README: all listed values are machine-learned estimates of what the stated method would give and should not be cited as calculations or measurements. Some random noise has been added.

Using ML-predicted HSE06, we find that the complex binding energy for neutral pair from neutral constituents (positive = bound) for the C_S–Ge_Zn complex in zincblende zinc sulfide (F-43m) is 5.7 eV.
Going by ML-predicted r2SCAN, the segregation energy (dopant energy at the best interface site minus that inside the semiconductor) for a substitutional Te atom sitting between the YGa6 film and the silicon(100) surface (remark: an idealized interface) should be -2.15 eV.
Property: dopant segregation energy (best interface site relative to the semiconductor interior, negative if the interface is preferred); system: B on the Si sublattice located at the silicon(110)/vanadium disilicide boundary (remark: an idealized interface); ML-predicted r2SCAN value: -0.8 eV.
The ML-predicted HSE06 E_bind (neutral defects, positive means attraction) for the Fe–Fe complex (Fe(i)–Fe(i)) in A-lanthanum sesquioxide is 1.2 eV.
The table lists the ML-predicted HSE06 binding energy (positive if they attract) (between neutral defects) for a complex of a substitutional Zn dopant and a substitutional Ag dopant in diamond-cubic Ge (Fd-3m) as 0.8 eV.
We consider Ni_{i}-Li_{Si} in zincblende Si0.5Ge0.5 (ordered alloy), for which the ML-predicted HSE06 Eb for neutral defects (energy released on pairing) is 1.7 eV.
Note that the ML-predicted HSE06 Eb for neutral pair from neutral constituents (energy released on pairing) for indium on the aluminum site paired with tin on the aluminum site (In_{Al}–Sn_{Al}) in AlN is 1.0 eV.
Estimated binding energy (positive if they attract) (between neutral defects) for a nearest-neighbor Cl_i–P_O pair in cubic In2O3 (ML-predicted HSE06): about 1.9 eV.
At the ML-predicted r2SCAN level, the segregation energy (best interface site versus semiconductor bulk, negative values favour pile-up) for an interface between amorphous Nb0.9Ti0.1O2.45 and SiGe(100) containing the In-on-Si substitution (remark: an idealized interface; a learned potential made the glass) is 0.4 eV.
For the binding energy (positive if they attract) (between neutral defects) of a defect pair of the Zr interstitial and the W interstitial in CuAu-type In0.5Ga0.5As (an ordered alloy), ML-predicted HSE06 yields about 1.56 eV.
Entry for the indium(101)/hafnium oxide (100) (polar orthorhombic hafnia type) junction incorporating a sheet density of 4.0e14 H atoms per cm² (remark: this method failed a lab check: a work of adhesion's change between two substrates): ML-predicted r2SCAN+rVV10 relaxed separation work (lower of the values for leaving the impurity on the film or on the substrate) = 0.6 J m-2.
The ML-predicted HSE06 value of the binding energy for neutral defects (positive if bound) for N on As's site next to Si on B's site in cubic BAs (F-43m) is 2.3 eV.
Within the ML-predicted r2SCAN approximation, the segregation energy per atom (most stable interface position minus a position inside the semiconductor) for the antimony/silicon(100) heterointerface hosting one Mn atom in an interstitial position (remark: an idealized interface) takes the value -0.40 eV.
